Estimates for ideal, clean interfaces

According to estimated r²SCAN+rVV10, a film of Mo₃B₂ (110) on Ru (0001) has an ideal work of separation of 5.7 J m⁻².
At the estimated r²SCAN+rVV10 level, a film of LaPb₃ (100) on ZnAl₂Se₄ (100) (remark: this method failed a lab check: work of separation) shows an ideal work of separation of 0.64 J m⁻².
At the estimated r²SCAN+rVV10 level, a film of NbRu (110) on Y₃GaO₆ (110) (remark: this method failed a lab check: work of separation) shows an ideal work of separation of 1.85 J m⁻².
At the estimated r²SCAN+rVV10 level, a film of ZrTe (101̄0) on TlCl (100) (remark: this method failed a lab check: work of separation) shows an ideal work of separation of 0.29 J m⁻².
At the estimated r²SCAN+rVV10 level, a film of Pd₃Sn (100) on Ca₃WO₆ (001) (remark: this method failed a lab check: work of separation) shows an ideal work of separation of 1.35 J m⁻².
At the estimated r²SCAN+rVV10 level, P6/mmm BaAg5(10-10) on Fm-3m ZrN(100) shows an ideal work of separation of 1.46 J m⁻².
According to estimated r²SCAN+rVV10, Fm-3m Ag(110) on Pmmn TaNi3(100) has an ideal work of separation of 2.79 J m⁻².
At the estimated r²SCAN+rVV10 level, a film of Hf₃Si₂ (100) on Pd₄S (110) shows an ideal work of separation of 5.28 J m⁻².
At the estimated r²SCAN+rVV10 level, a film of LaPt₂ (100) on CoB (110) shows an ideal work of separation of 3.13 J m⁻².
According to estimated r²SCAN+rVV10, Pbcn W2C(101) on R-3m MoB2(10-11) has an ideal work of separation of 5.28 J m⁻².
According to estimated r²SCAN+rVV10, a film of FePt (001) on Sr₃Ti₂O₇ (001) (remark: this method failed a lab check: work of separation) has an ideal work of separation of 0.75 J m⁻².
At the estimated r²SCAN+rVV10 level, a film of Gd₃NbO₇ (010) on Zn₃Mo₂O₉ (001) shows an ideal work of separation of 1.75 J m⁻².